# ML estimates (not calculations)

We ran ML-DFT-r2SCAN on the (551) surface plane of Ba2OsH6 (Fm-3m) and found that its γ_surf is 0.55 J m⁻².
We ran ML-r²SCAN with HSE06's shift on amorphous Y65La23Si12 oxide (remark: a learned potential made the glass; this method failed a lab check) and found that its estimated optical band gap (Tauc) is 5.39 eV.
When Cr on the Si site (CrSi) in SbSiTe3 (R-3) is calculated with ML-r²SCAN+rVV10 with HSE06 band edges (remark: further charges may be stable), the (+/0) charge transition level above the VBM is 0.01 eV.
When Yb3LaV2O9 (P-3m1) is calculated with ML-DFT-HSE06, the estimated electronic band gap is 0.10 eV.
We ran ML-DFT-r2SCAN on Zr5Si2As (I4/mcm) and found that its B0 is 134 GPa.
When N on the As site (NAs) in BaMgAsF (P4/nmm) is calculated with ML-r²SCAN with HSE06 band edges (remark: further charges may be stable), the acceptor ionization energy (0/-) is 2.20 eV.
We ran ML-r²SCAN+rVV10 with HSE06 band edges on GaN(10−10) covered by CuAu(101) and found that its n-type barrier height is 1.58 eV.
When the Mo vacancy (VMo) in orthorhombic hafnium molybdate is calculated with ML-r²SCAN with HSE06 band edges (remark: further charges may be stable), the acceptor ionization energy (0/-) is 2.57 eV.
When In2AsP(001) covered by FeB4 is calculated with ML-DFT-r2SCAN, the interfacial energy σ is 1.75 J m⁻².
We ran ML-r²SCAN+rVV10 on a-NbTiGeOx (Nb:Ti:Ge = 45:32:23) (remark: a learned potential made the glass) and found that its formation energy is -2.73 eV per atom.
When BaLaAlTiO6 (R3) is calculated with ML-DFT-r2SCAN, the high-frequency dielectric constant is 4.91.
We ran ML-HSE06 + spin-orbit coupling on the CdxMg1−xS (x = 0.125)/In0.4375Al0.1875Ga0.375As heterojunction, pseudomorphic on In0.625Al0.375As(001) (remark: this method failed a lab check) and found that its valence band discontinuity ΔEv (positive if higher in Cd0.125Mg0.875S) is -1.99 eV.
We ran ML-r²SCAN on a learned potential's paths on Sr migration by the interstitial mechanism in SrAl2O4 (P6322) (charge: 2, path: the easiest) and found that its barrier height for migration is 1.11 eV.
When LiF(001) covered by Cu3Au(111) is calculated with ML-r²SCAN+rVV10 with HSE06 band edges, the n-type barrier height is 6.42 eV.
We ran ML-r²SCAN+rVV10 on BiOBr(001) covered by Ta2C(10-10) (remark: this method failed a lab check) and found that its interface separation energy is 1.04 J m⁻².
When Sr12In6Ag3Sb9O44 (Cc) is calculated with ML-DFT-r2SCAN (remark: without LO-TO splitting), the highest phonon wavenumber at q = 0 (without LO–TO splitting) is 756 cm^-1.
When H vacancy in Ge6H3Cl2OTl (P21/c) is calculated with ML-DFT-HSE06 (remark: further charges may be stable), the acceptor ionization energy (0/-) is 1.00 eV.
When the Cl vacancy (VCl) in Ba2(CN2)BrCl (Cm) is calculated with ML-DD-RSH-CAM (remark: further charges may be stable), the (+/0) charge transition level above the VBM is 4.92 eV.
We ran ML-r²SCAN and HSE06 on BeMoSiO6 (P1) and found that its static k value is 6.24.
We ran ML-r²SCAN+rVV10 on the (0001) surface plane of TiGa4SeS5 (R-3m) and found that its E_vac − E_VBM is 5.34 eV.
We ran ML-DFT-r2SCAN on Nb4SnB2As (P-6m2) and found that its modulus of rigidity is 104 GPa.
When amorphous P0.6Zr0.4O2.3 on GaSb is calculated with ML-r²SCAN with hybrid band edges (remark: a learned potential made the glass; this method failed a lab check), the electron barrier height is 2.93 eV.
We ran ML-r²SCAN+U on the (2-1-12) surface plane of NaBiFeNbO6 (P-31m) and found that its γ_surf is 0.65 J m⁻².
We ran ML-r²SCAN+rVV10 on the (101) surface of SbSeI (Pnma) and found that its γ_surf is 0.21 J m⁻².